Within ML-r²SCAN, the (202̄1) facet of hexagonal Y₅Ga₂Co₂BIr₂Rh₃ (P6̄, No. 174) is found to have a WF of 3.57 eV.
amorphous Ge55Ga25Zn20 oxide was studied in ML-r2SCAN+rVV10 (remark: a learned potential made the glass), where its mass density equals 4.63 g/cm³.
A neutral aluminum vacancy in triclinic aluminum bismuth oxide Al₃BiO₇ (P1̄, No. 2) (Al-rich growth conditions) was studied in ML-r²SCAN, where its formation energy E_f equals 12.42 eV.
Dy3CuPt2InSn2 (Amm2) was studied in ML-r²SCAN, where its intraband plasma frequency equals 3.29 eV.
A neutral vanadium vacancy in hexagonal intermetallic V₂In (P6₃/mmc, No. 194) (V-rich growth conditions) was studied in ML-r²SCAN, where its formation energy E_f equals 1.18 eV.
Within ML-r²SCAN, BaSnTeO6 (P222) is found to have a hole effective mass of 7.1 m₀.
monoclinic titanium manganese nickel oxide Ti₄MnNiO₁₀ (P2₁/c, No. 14) was studied in ML-HSE, where its predicted energy band gap equals 2.78 eV.
tetragonal europium zinc chloride EuZnCl₄ (I4₁/a, No. 88) was studied in ML-r2SCAN+rVV10, where its formation energy per atom equals -2.14 eV per atom.
Rb2SrTa2I2O14 (C2/m) was studied in ML-r2SCANh (remark: without LO-TO splitting), where its top zone-centre optical mode equals 898 1/cm.
monoclinic La₄Sc₉In₃Hg₂S₂₆ (C2/c, No. 15) was studied in ML-r2SCAN+rVV10 (remark: without LO-TO splitting), where its top zone-centre optical mode equals 383 1/cm.
Within ML-r2SCAN+rVV10 with HSE06 band edges, MnSe(100) deposited on PbTe(100) is found to have a VBO (MnSe relative to PbTe) of 0.09 eV.
Within ML-r2SCAN+U, monoclinic Fe₂Rh₄O₃F₉ (C2, No. 5) is found to have a shear modulus of 40.9 GPa.